1. SrSnO₃/NaSbO₃ heterojunction on BiSc₀.₅In₀.₅O₃(001): an ML model of a dielectric-dependent hybrid + spin-orbit coupling (remark: this method failed a lab check) band offset CBM(NaSbO₃) − CBM(SrSnO₃) -1.6 eV
2. LaLuO₃/KₓNa₁₋ₓSbO₃ (x = 0.5) heterojunction on LaScO₃(001): an ML model of a dielectric-dependent hybrid + spin-orbit coupling (remark: this method failed a lab check) band offset CBM(K₀.₅Na₀.₅SbO₃) − CBM(LaLuO₃) -4.0 eV
3. SrHfO₃/PbZrO₃ heterojunction on NdGaO₃(001): an ML model of a dielectric-dependent hybrid + spin-orbit coupling (remark: this method failed a lab check) band offset CBM(PbZrO₃) − CBM(SrHfO₃) -1.8 eV
4. β-(AlₓIn₁₋ₓ)₂O₃ (x = 0.75)/β-(AlₓGa₁₋ₓ)₂O₃ (x = 0.75) heterojunction on β-In₀.₂₅Ga₁.₇₅O₃(010): an ML model of a dielectric-dependent hybrid + spin-orbit coupling (remark: this method failed a lab check) band offset CBM(β-Al₁.₅Ga₀.₅O₃) − CBM(β-Al₁.₅In₀.₅O₃) 0.6 eV
5. Ba₀.₅Pb₀.₅Hf₀.₅Sn₀.₅O₃/SrHfₓTi₁₋ₓO₃ (x = 0.25) heterojunction on BaTiO₃(001): an ML model of a dielectric-dependent hybrid + spin-orbit coupling (remark: this method failed a lab check) band offset CBM(SrHf₀.₂₅Ti₀.₇₅O₃) − CBM(Ba₀.₅Pb₀.₅Hf₀.₅Sn₀.₅O₃) -0.9 eV
6. KTaO₃/AgNbO₃ heterojunction on YInO₃(001): an ML model of a dielectric-dependent hybrid + spin-orbit coupling (remark: this method failed a lab check) band offset CBM(AgNbO₃) − CBM(KTaO₃) -0.6 eV
7. BaₓPb₁₋ₓZrO₃ (x = 0.5)/Ba₀.₅Pb₀.₅Hf₀.₇₅Ge₀.₂₅O₃ heterojunction on PrScO₃(001): an ML model of a dielectric-dependent hybrid + spin-orbit coupling (remark: this method failed a lab check) band offset CBM(Ba₀.₅Pb₀.₅Hf₀.₇₅Ge₀.₂₅O₃) − CBM(Ba₀.₅Pb₀.₅ZrO₃) 0.0 eV
8. CaₓPb₁₋ₓSnO₃ (x = 0.5)/PbHfₓTi₁₋ₓO₃ (x = 0.25) heterojunction on BaSn₀.₅Ge₀.₅O₃(001): an ML model of a dielectric-dependent hybrid + spin-orbit coupling (remark: this method failed a lab check) band offset CBM(PbHf₀.₂₅Ti₀.₇₅O₃) − CBM(Ca₀.₅Pb₀.₅SnO₃) -0.6 eV